{"compound": "orthorhombic copper cadmium germanium sulfide (110)/tetragonal copper aluminum disulfide (101) heterointerface", "method": "ML-r2SCAN+rVV10 with HSE06 band edges", "valence band lineup (film measured from the substrate) [eV]": 0.17}
{"compound": "ScCo/silicon(111) interface, with interfacial In", "method": "ML-r2SCAN with HSE06 band edges", "remark": "this method failed a lab check", "n-type SBH [eV]": 0.31}
{"compound": "MgSr3O4", "space_group": "Pmmm", "method": "ML-r2SCAN+U and HSE06", "static k value": 32.5}
{"compound": "Al3Pt on an a-SiO2 substrate", "method": "ML-DFT-r2SCAN", "remark": "a learned potential made the glass", "work of separation with slabs frozen at the interface geometry [J/m²]": 0.90}
{"compound": "CeO2", "space_group": "Fm-3m", "method": "ML-DFT-HSE06", "remark": "without LO-TO splitting", "ω_max(Γ) [cm⁻¹]": 450}
{"compound": "Sn2PtRhLa", "space_group": "P4/nmm", "method": "ML-DFT-r2SCAN", "ħω_p [eV]": 3.93}
{"compound": "ScKGeSe3", "space_group": "P2_1/m", "method": "ML-r2SCAN and r2SCAN+rVV10", "static k value": 16.2}
{"compound": "a-Al2O3-MgO-SiO2 (molar ratio 55:35.7:9.3)", "method": "ML-DFT-r2SCAN", "remark": "a learned potential made the glass", "energy of formation [eV atom⁻¹]": -3.05}